Surrogate-model predictions

surrogate HSE06 gives the interstitial Mn atom in the +3 charge state in HfZrO4 (Pc) (ordered ferroelectric) an energy barrier for diffusion (excluding formation) of 2.19 eV.
ML-predicted HSE06 predicts that a complex of substitutional Sr on the Hf site and one Al atom in place of a host Hf atom at nearest-neighbour separation in monoclinic HfO2 has a E_B (neutral) of 1.73 eV.
surrogate HSE06 gives the N interstitial as a nearest neighbour of Sb at a site normally held by C in 3C-SiC (F-43m) (remark: shallow levels aren't counted) a +2/+1 ionization level above the VBM of 0.82 eV.
ML-predicted HSE06 gives a complex of C on the N site and Nb in place of one B atom in h-BN (P63/mmc) a binding energy (positive if they attract) (C_N(0) + Nb_B(+1) → C_N–Nb_B(+1)) of 2.75 eV.
estimated HSE06 gives the first-neighbour pair formed by the Cu-on-Al substitution and substitutional Hf on the Al site in theta-Al2O3 an equilibrium binding energy at the conduction band's bottom of -0.2 eV.
ML-HSE06 gives F at an interstitial site directly beside one Ta atom in place of a host Ga atom in wurtzite GaN a binding energy for E_F pinned at the valence band's top of -0.14 eV.
ML-estimated HSE06 predicts that diffusing Zr interstitials carrying total charge +2 in LiTaO3 (rhombohedral) has a long-range migration barrier of 2.03 eV.
surrogate HSE06 gives a nearest-neighbor pair of gallium at a phosphorus site and fluorine at a phosphorus site in zinc-blende InP (F-43m) (remark: shallow levels aren't counted) a ε(+2/+1) above the valence band maximum of 0.33 eV.